Machine-learning estimates for materials that may not exist (not first-principles results)

## Al7B18 (R-3m), Al and B on each other's sites, charge: 0
ML-r2SCAN results
energy to exchange two nearby atoms: 2.9 eV

## Zr2Mn4P3 (P-62m), Mn–P antisite pair, charge: 0
ML-r2SCAN results
energy to exchange two nearby atoms: 2.7 eV